Output of a DFT surrogate for real and hypothetical materials:

With ML-r2SCAN+rVV10, we obtain for a neutral sodium vacancy in CsRbNaP in P-3m1 (Na-rich chemical potentials) an energy of formation of 1.10 eV.
With ML-r2SCAN, we obtain for a neutral Sc vacancy in ScFeZn in P-62m (Sc-rich) an energy of formation of 2.78 eV.
Calculations on a neutral praseodymium vacancy in PrCo2As2 in C2/m (Pr-rich chemical potentials) with ML-r2SCAN yield an energy of formation of 3.91 eV.
With ML-r2SCAN, we obtain for a neutral In vacancy in ScRu2In in Fm-3m (In-rich) an energy of formation of 3.07 eV.
Calculations on a neutral oxygen vacancy in BiCuOTe (bismuth copper oxytelluride) in P4/nmm (O-rich chemical potentials) with ML-r2SCAN yield an energy of formation of 3.38 eV.
With ML-r2SCAN+rVV10, we obtain for a neutral Se vacancy in Cd2TeSe in P3m1 (Se-rich) an energy of formation of 2.94 eV.
With ML-r2SCAN, we obtain for a neutral fluorine vacancy in Cu2F in P-3m1 (F-rich chemical potentials) an energy of formation of 2.95 eV.
Calculations on a neutral lutetium vacancy in Lu4SiO8 in C2/m (Lu-rich chemical potentials) with ML-r2SCAN yield an energy of formation of 12.92 eV.
With ML-r2SCAN, we obtain for a neutral magnesium vacancy in Mg3(PO4)2 (magnesium phosphate) in P2_1/c (Mg-rich chemical potentials) an energy of formation of 9.97 eV.
With ML-r2SCAN, we obtain for a neutral oxygen vacancy in Ca3Ga2Si3O12 in Ia-3d (O-rich chemical potentials) an energy of formation of 6.14 eV.
With ML-r2SCAN, we obtain for a neutral nitrogen vacancy in Ti6Fe2N in P-3m1 (N-rich chemical potentials) an energy of formation of 4.22 eV.
With ML-r2SCAN+rVV10, we obtain for a neutral tellurium vacancy in Rb3LaBi2Te6 in C2/m (Te-rich chemical potentials) an energy of formation of 2.74 eV.
Calculations on a neutral silver vacancy in Rb2KAgO2 in Pnnm (Ag-rich chemical potentials) with ML-r2SCAN yield an energy of formation of 1.57 eV.
With ML-r2SCAN, we obtain for a neutral nitrogen vacancy in HfN2 (hafnium dinitride) in P6/mmm (N-rich chemical potentials) an energy of formation of -0.35 eV.
With ML-r2SCAN, we obtain for a neutral Si vacancy in YC4Si12 in Im-3 (Si-rich) an energy of formation of 1.73 eV.
With ML-r2SCAN+U, we obtain for a neutral germanium vacancy in Ni2GeO4 (nickel germanate) in Fd-3m (Ge-rich chemical potentials) an energy of formation of 9.56 eV.